Estimates from a network trained on simulations for possibly hypothetical materials (not simulated directly)

Q: What does ML-DFT (r2SCAN) give for ErH2 on Cd2SeTe(001)?
A: The interfacial energy per unit area (γ_int) is -0.77 J/m^2.

Task: estimate the ML-DFT (r2SCAN) result for CuSe2 on ZnSe(110).
Answer: interfacial energy per unit area (γ_int) 0.60 J/m^2

Task: estimate the ML-DFT (r2SCAN) result for a VB₂/Si(001) stack, with segregated Se.
Answer: interfacial energy per unit area (γ_int) 1.62 J/m^2

Task: estimate the ML-DFT (r2SCAN) result for ScCu2Ga on 3C-SiC(001).
Answer: interfacial energy per unit area (γ_int) 1.45 J/m^2

Task: estimate the ML-DFT (r2SCAN) result for a V₂Ga₅/Ge(001) stack.
Answer: interfacial energy per unit area (γ_int) 1.05 J/m^2

Q: What does ML-DFT (r2SCAN) give for an IrTe₂/β-Ga₂O₃(2̄01) stack?
A: The interfacial energy per unit area (γ_int) is 1.34 J/m^2.

Task: estimate the ML-DFT (r2SCAN) result for a RhSi/InGaP₂(001) stack.
Answer: interfacial energy per unit area (γ_int) 1.19 J/m^2

Task: estimate the ML-DFT (r2SCAN) result for a TiCr₂/AlAs(110) stack.
Answer: interfacial energy per unit area (γ_int) 0.74 J/m^2